Output of a DFT surrogate for possibly hypothetical materials (not first-principles results):

Compound; Space group; Functional; Remark; Result
Sn₉H₁₀ClFO₃S; P1̄; ML-hybrid DFT (HSE06); -; estimated band gap with SOC 2.41 eV
GaSi₆P; F222; ML-DFT (r2SCAN); -; hole Fröhlich coupling constant 0.061
Se₀.₆₂Ca₀.₂₄W₀.₁₄ glass; -; ML-r²SCAN+rVV10; a learned potential made the glass; bond length (mean) 2.614 Å
Al₄O₉B₂; P2₁/c; ML-DFT (r2SCAN); -; m_dh* 11.2 m0
Pd2ZrS3; P21/m; ML-r²SCAN+rVV10; -; cohesive energy with SOC 4.92 eV per atom
NiLa₄Te; P2/m; ML-DFT (r2SCAN); -; avg. Im ε_inter for λ from 800 to 2500 nm 37.4
Sr3Br2Cl4; I4/mmm; ML-r²SCAN shifted to the HSE06 gap; -; α at 589 nm (direct transitions only) 0.0 per μm
Au₂Mg₃YSr₈; P4; ML-DFT (r2SCAN); -; hydrostatic bulk modulus 22 GPa